* rock salt-structured CaO (110)–Co (0001) interface: ML-r²SCAN+rVV10 with HSE06 band edges barrier height ΦBn 2.04 eV
* SrTa2F12 (C2): ML-r²SCAN and r²SCAN+rVV10 total (electronic + ionic) dielectric constant 5.54
* CsSH (P21/m): ML-r²SCAN and r²SCAN+rVV10 total (electronic + ionic) dielectric constant 6.38
* (001)-oriented BaMgSn surface (Pnma), from the bulk band edges: ML-r²SCAN VBM depth below vacuum 1.97 eV
* film of a-Lu0.9Al0.1O1.5 on Si: ML-r²SCAN with hybrid band edges (remark: a learned potential made the glass; this method failed a lab check) Ec(Lu0.9Al0.1O1.5) - Ec(Si) 1.72 eV
* SrCu3Pd4O12 (Im-3): ML-r²SCAN+U free-carrier plasma frequency 1.65 eV
* film of a-LaO1.29N0.14 on monolayer WSe2: ML-r²SCAN with hybrid band edges (remark: a learned potential made the glass; this method failed a lab check) Ec(La1O1.29N0.14) - Ec(WSe2) 2.63 eV
* V4Mo5Ir3O25 (R-3): ML-r²SCAN+U (remark: without LO-TO splitting) ω_max(Γ) 901 1/cm
* Mg7Ge9O24 (P1): ML-HSE06 predicted band gap 3.42 eV
* AlGaSb (Al content 12.5%)/CdMgSe (Cd content 43.75%), coherently strained to (110)-oriented InP: ML-HSE06+SOC (remark: this method failed a lab check) Ev(Al0.125Ga0.875Sb) - Ev(Cd0.4375Mg0.5625Se) 2.18 eV
* ZnC2O4 (P21/c), Br incorporated on the O sublattice (Br_O): ML-r²SCAN with HSE06 band edges (remark: further charges may be stable) (0/+1) level relative to the valence band maximum 3.25 eV
* Ni3Sn4/InAs (110) stack: ML-r²SCAN interfacial energy γ 0.78 J m-2
* YHC3O2 (P321): ML-r²SCAN electron effective mass m* 1.95 m0
* hexagonal perovskite Ba5Ta4O15, vanadium incorporated on the Ta sublattice, at the chemical potential limit most favorable to the defect: ML-r²SCAN with HSE06 band edges (remark: further charges may be stable) defect formation enthalpy with the Fermi energy at midgap 0.51 eV
* SiGe (Ge content 87.5%)/MgSSe (Se content 75%), coherently strained to (001)-oriented In0.5625Al0.4375As: ML-HSE06+SOC (remark: this method failed a lab check) Ev(Si0.125Ge0.875) - Ev(MgS0.25Se0.75) 2.41 eV
* SrCN2 (P63/mmc): ML-DD-r²SCANH with spin-orbit coupling predicted band gap 5.84 eV